To the reader: each result here is what a machine-learned model estimates the named functional would give, not a calculation or measurement. Some random noise has been added.

The ML-estimated HSE06 binding energy (drop in energy from two distant neutral defects to one neutral pair) for a single S atom replacing N with C at an interstitial site as its nearest neighbour in Si3N4 (P63/m) is 3.35 eV.
For a system consisting of Hf on the Ga sublattice in the first coordination shell of a vacant In site in In0.5Ga0.5As, with In and Ga in alternate (001) planes (the real alloy is mostly random), the ML-estimated HSE06 binding energy (energy released when two neutral defects form a neutral pair) is 1.30 eV.
This section concerns the P_N substitutional defect next to H at an interstitial site in β-Si3N4, whose defect binding energy (pair and separate parts all uncharged, positive means bound) in ML-estimated HSE06 is 1.4 eV.
The ML-estimated HSE06 functional places the pair stabilization energy (energy saved by combining two neutral defects into a neutral complex) for the first-neighbour pair formed by a single F interstitial and the Cl_Sb substitutional defect in zinc-blende GaSb at about 2.0 eV.
For one Sb atom in place of a host Sc atom and Si substituting for Sc on neighbouring sites in bixbyite Sc2O3, the neutral complex binding energy expected from ML-estimated HSE06 is 1.2 eV.
Note on the Ag_i defect with the Br_N substitutional defect as its nearest neighbour in BN (P63/mmc) (remark: all defects neutral): pairwise binding energy with ML-estimated HSE06 is 2.0 eV.
With the ML-estimated HSE06 functional, the pair binding energy for one Co atom in an interstitial position captured by an empty Ga lattice site in wurtzite GaN (remark: all defects neutral) works out to 7.7 eV.
For the nearest-neighbour configuration of the Ge-on-In substitution and one Fe atom in an interstitial position in bixbyite In2O3, the binding energy (cost of moving the two defects far apart, all species neutral) expected from ML-estimated HSE06 is about 0.0 eV.
Going by ML-estimated HSE06, the pair binding energy for Si occupying one Ti site with interstitial vanadium as its nearest neighbour in anatase TiO2 (remark: all defects neutral) should be 1.1 eV.
Method: ML-estimated HSE06; property: binding energy (separated minus paired, all defects neutral); structure: the nearest-neighbour configuration of a vacancy left by a missing W atom and the Mo_W substitutional defect in bulk 2H-WSe2; value: 0.3 eV.
The ML-estimated HSE06 result for the pairwise binding energy of one Bi atom in place of a host In atom and an interstitial Ni atom in adjacent positions in the InGaAs2 lattice (remark: all defects neutral) is 0.30 eV.
When one Cl atom in place of a host Se atom and an extra N atom on the monolayer on neighbouring sites in monolayer WSe2 is treated with ML-estimated HSE06, the binding energy (drop in energy from two distant neutral defects to one neutral pair) is about 0.6 eV.
The predicted neutral-pair binding energy for a vacancy on the Si sublattice directly beside one Te atom in place of a host N atom in Si3N4, using ML-estimated HSE06, is 10.58 eV.
For a single Pt atom replacing In and an extra Zn atom between lattice sites in adjacent positions in the InP lattice, the ML-estimated HSE06 association energy (energy released on pairing, with all species neutral) is about 1.0 eV.
Our ML-estimated HSE06 estimate of the neutral-state binding energy for Au at an interstitial site adjacent to an interstitial Zn atom in SrTiO3 is 2.80 eV.
When an interstitial Cu atom in the first coordination shell of the Mn interstitial in hafnon, HfSiO4 is treated with ML-estimated HSE06, the neutral-state binding energy is 0.35 eV.
